Estimates for ideal, clean interfaces

With ML-estimated r2SCAN+rVV10, we obtain for Sr3P2O8(0001) (R-3m) covered by Pt(100) (Fm-3m) (remark: this method failed a lab check: work of separation) a work of interfacial separation of 0.6 J m-2.

Calculations on I-42d CuInTe2(001) on Fm-3m SnTe(100) with ML-estimated r2SCAN+rVV10 yield a work of interfacial separation of 0.5 J m-2.

Calculations on TlI(010) (Cmcm) covered by Nd2O2S(0001) (P-3m1) with ML-estimated r2SCAN+rVV10 yield a work of interfacial separation of 0.4 J m-2.

Calculations on Pm-3m SmRh(100) on I4/m Ta4N5(100) with ML-estimated r2SCAN+rVV10 yield a work of interfacial separation of 3.6 J m-2.

With ML-estimated r2SCAN+rVV10, we obtain for GdNbO4(010) (C2/c) covered by Pr2O2Te(101) (I4/mmm) a work of interfacial separation of 0.7 J m-2.

Calculations on MnPd(001) (P4/mmm) covered by PtGe(001) (Pnma) with ML-estimated r2SCAN+rVV10 yield a work of interfacial separation of 2.9 J m-2.

With ML-estimated r2SCAN+rVV10, we obtain for Nb3Se4(10-10) (P6_3/m) covered by RhTe(10-10) (P6_3/mmc) a work of interfacial separation of 1 J m-2.

With ML-estimated r2SCAN+rVV10, we obtain for CrO2(101) (P4_2/mnm) covered by Ta3B2(111) (P4/mbm) a work of interfacial separation of 4.4 J m-2.